Calculated results with some random noise added

zinc-blende InP (F-43m), In monovacancy next to Cd substituting for In
functional: approximate HSE06
remark: Cd_In–v_In can rearrange into a lower defect; at or just beyond a band edge in HSE06
location of ε(-3/-4) above the valence band edge: 1.47 eV

polar orthorhombic HfO2, O_i interstitial beside Ti substituting for Hf
functional: approximate HSE06
location of ε(-2/-3) above the valence band edge: 3.92 eV